The following values are all machine-learning estimates of the named functional's results, rather than calculations or measurements. Some random noise has been added.

Property: defect binding energy (pair and separate parts all uncharged, positive means bound); system: an interstitial Ru atom directly beside interstitial Fe in Si (Fd-3m); estimated HSE06 value: about 1.01 eV.
The estimated r2SCAN functional places the relaxed adhesion energy (work per area to split the interface, minimized over which surface keeps the impurity) for a layer of Ti(0001) on a substrate of ScN(001) (rock salt structure) with 5.0 B atoms per square nanometre sandwiched between them (remark: not checked against measurements) at 2.68 J/m2.
For Ir(111) on Pt-ended delafossite-type PtCoO2(0001) with 8.3 S atoms per square nanometre where the two meet (remark: this method has passed no lab check, and failed one on pairs that react), the relaxed separation work (lower of the values for leaving the impurity on the film or on the substrate) at the estimated r2SCAN+rVV10 level of theory is about 2.7 J/m2.
According to estimated r2SCAN, the segregation energy for Al occupying one Si site at the interface of VGe2 (CrSi2 type) on SiGe(001) (remark: an idealized interface) equals -0.8 eV.
Entry for interstitial H immediately neighbouring the Fe interstitial in Si (Fd-3m): estimated HSE06 pair dissociation energy (energy needed to split the neutral pair into isolated neutral defects) = about 1.8 eV.
What does estimated r2SCAN+rVV10 give for the film-substrate work of separation (including relaxation, with the impurity remaining on the surface where it is more stable) of Nb(110) in contact with SrO-ended cubic perovskite-type SrTiO3(001) across an interface containing 3.3e14 atoms/cm² of C (remark: this method failed a lab check: a work of adhesion's change between two substrates)? 1.0 J/m2.
